compound & space group & case & method & remark & result \\
\hline
triclinic YGa$_3$Ir$_5$ & P1 & - & ML-r2SCAN+rVV10 & - & predicted electronic band gap 0.00 eV \\
Zr(0001) bonded to Bi$_2$O$_3$(010) (bismite type) & - & - & ML-r2SCAN+rVV10 with HSE06 band edges & - & barrier height Φ$_{Bn}$ 1.09 eV \\
CuPd(110) bonded to SrHfO$_3$(001) (orthorhombic perovskite type) & - & - & ML-r2SCAN+rVV10 & this method failed a lab check & interface separation energy 1.37 J/m^2 \\
C dissolved in Ni at 500 K & - & - & ML-r2SCAN meta-GGA & - & segregation free energy at grain boundaries (ΔF$_{seg}$) -0.82 eV \\
trigonal NaCa$_2$LaSi$_5$O$_{15}$ & P3$_1$ & - & ML-r2SCAN meta-GGA & - & E$_{form}$ -3.03 eV/atom \\
amorphous germanium-selenium-sulfur (32 at.% Ge, 61 at.% Se and 7 at.% S) & - & - & ML-r2SCAN+rVV10 & a learned potential made the glass & formation energy per atom -0.20 eV/atom \\
hexagonal BaRbAs & P6$_3$/mmc & - & ML-HSE06 hybrid DFT & - & predicted electronic band gap 1.03 eV \\
tetragonal H$_{27}$C$_{15}$SN$_7$O$_3$ & P-4m2 & - & ML-r2SCAN+rVV10 & - & E$_{form}$ -0.22 eV/atom \\
P6$_3$/mmc C(0001) grown on Pnma NiGe(001) & - & - & ML-r2SCAN+rVV10 & this method failed a lab check & work of separation per unit area 0.37 J/m^2 \\
hexagonal W$_2$Se$_3$S & P6$_3$/mmc & - & ML-r2SCAN+rVV10 & - & predicted electronic band gap 1.08 eV \\
amorphous Al58Hf24Co18 oxide & - & - & ML-r2SCAN+rVV10 & a learned potential made the glass & density 5.52 g/cc \\
GaAlF6 & R-3 & Au on Ga's site & ML-r2SCAN with HSE06 band edges & further charges may be stable & (0/-) defect level above the top of the valence band 5.92 eV \\